Surrogate-model predictions

Task: estimate the surrogate HSE06 hybrid DFT result for Si on Hf's site next to interstitial Fe in HfSiO4 (I41/amd).
Answer: binding energy (positive if they attract) (Fermi level at the conduction band's bottom) 0.71 eV

Q: What does ML-estimated HSE06 hybrid DFT give for the boron-cobalt pair (B_La–Co_i) in rhombohedral AlLaO3 (No. 167)?
A: The binding energy (positive if they attract) (B_La(-2) + Co_i(0) → B_La–Co_i(-2)) is 2.3 eV.

Q: What does ML-HSE06 hybrid DFT give for the chlorine-phosphorus pair (Cl_O–P_O) in wurtzite BeO?
A: The binding energy (positive if they attract) (between neutral defects) is 6.31 eV.

Q: What does ML-estimated HSE06 hybrid DFT give for the potassium-oxygen pair (K_i–O_i) in α-quartz O2Si (No. 154)?
A: The binding energy (positive if they attract) (K_i(+1) + O_i(+1) → K_i–O_i(+2)) is -0.76 eV.

Task: estimate the ML-estimated HSE06 hybrid DFT result for the barium-tellurium pair (Ba_Ga–Te_P) in 3C-GaP.
Answer: binding energy (positive if they attract) (Ba_Ga(-1) + Te_P(+1) → Ba_Ga–Te_P(0)) 0.47 eV

Q: What does surrogate HSE06 hybrid DFT give for the cadmium-oxygen pair (Cd_Si–O_i) in diamond cubic Si (No. 227)?
A: The binding energy (positive if they attract) (Cd_Si(0) + O_i(0) → Cd_Si–O_i(0)) is 0.62 eV.

Task: estimate the ML-estimated HSE06 hybrid DFT result for the magnesium-silicon pair (Mg_Hf–Si_O) in HfO4Zr (No. 7) (an ordered alloy).
Answer: binding energy (positive if they attract) (Mg_Hf(-2) + Si_O(+6) → Mg_Hf–Si_O(+4)) 3.77 eV

Q: What does estimated HSE06 hybrid DFT give for the sulfur-strontium pair (S_O–Sr_Mg) in MgO (No. 225)?
A: The binding energy (positive if they attract) (S_O(+1) + Sr_Mg(0) → S_O–Sr_Mg(+1)) is 0.31 eV.

Q: What does ML-predicted HSE06 hybrid DFT give for Ta on Al's site next to interstitial Cr in wurtzite AlN (P63mc)?
A: The binding energy (positive if they attract) (Ta_Al(0) + Cr_i(0) → Ta_Al–Cr_i(0)) is 1.45 eV.

Task: estimate the ML-estimated HSE06 hybrid DFT result for the germanium-silicon pair (Ge_Zr–Si_Zr) in monoclinic O2Zr (No. 14).
Answer: binding energy (positive if they attract) (Fermi level at mid-gap) 0.61 eV

Task: estimate the ML-HSE06 hybrid DFT result for the silver-iron pair (Ag_Ga–Fe_Ga) in β-Ga2O3 (No. 12).
Answer: binding energy (positive if they attract) (Fermi level at the conduction band's bottom) -0.31 eV

Task: estimate the ML-predicted HSE06 hybrid DFT result for the silicon-titanium pair (Si_In–Ti_In) in zinc-blende InP.
Answer: binding energy (positive if they attract) (Si_In(+1) + Ti_In(+1) → Si_In–Ti_In(+2)) -0.29 eV